Neural-network predictions for known or invented materials:

Within ML-r2SCAN, LaAl3C3 in P63/mmc is found to have a Debye temperature (Θ$_{D}$) of 726 K.

Ho2Ni4Ge3P in P4mm was studied in ML-r2SCAN, where its Debye temperature (Θ$_{D}$) equals 366 K.

Within ML-r2SCAN, YTiZn$_{4}$ in Pmmm, #47 is found to have a Debye temperature (Θ$_{D}$) of 387 K.

Ga$_{3}$Co$_{4}$NiAs$_{4}$ in Cmcm, #63 was studied in ML-r2SCAN, where its Debye temperature (Θ$_{D}$) equals 408 K.

Within ML-r²SCAN+U, Fr3Ni2F7 in I4/mmm is found to have a Debye temperature (Θ$_{D}$) of 228 K.

CoPd4Sn5 in P4/mmm was studied in ML-r2SCAN, where its Debye temperature (Θ$_{D}$) equals 242 K.

Pr$_{6}$HfMn$_{6}$Br$_{7}$ in C2/m, #12 was studied in ML-r²SCAN+rVV10, where its Debye temperature (Θ$_{D}$) equals 211 K.

Within ML-r2SCAN, Zn$_{3}$Ga$_{2}$Ag$_{3}$BiF$_{18}$ in Cc, #9 is found to have a Debye temperature (Θ$_{D}$) of 269 K.

Sr10Mg9AlAg2Au in P4/mmm was studied in ML-r2SCAN, where its Debye temperature (Θ$_{D}$) equals 206 K.

Within ML-r2SCAN, CrMnPtGa in Amm2, #38 is found to have a Debye temperature (Θ$_{D}$) of 307 K.

Within ML-r2SCAN, AgLuOSe in P4/nmm, #129 is found to have a Debye temperature (Θ$_{D}$) of 265 K.

Sr$_{2}$Zn$_{2}$Ni in C2/m, #12 was studied in ML-r2SCAN, where its Debye temperature (Θ$_{D}$) equals 197 K.

Zn2HfPd4Ga in P4/mmm was studied in ML-r2SCAN, where its Debye temperature (Θ$_{D}$) equals 225 K.

La$_{2}$Co$_{4}$Ge$_{3}$P in P4mm, #99 was studied in ML-r2SCAN, where its Debye temperature (Θ$_{D}$) equals 384 K.

Within ML-r2SCAN, K$_{7}$AlGe$_{3}$N$_{10}$O$_{20}$ in P1, #1 is found to have a Debye temperature (Θ$_{D}$) of 288 K.

Zr$_{6}$NbAu$_{5}$ in Cmmm, #65 was studied in ML-r2SCAN, where its Debye temperature (Θ$_{D}$) equals 212 K.